These calculated values have been blurred a little, so none is exact

Within approximate HSE06, the Ga-F pair (Ga_Hf–F_O) in HfO4Zr [Pc, No. 7] (atomically ordered alloy) is found to have a (+1/0) thermodynamic transition level above the valence band edge of 0.64 eV.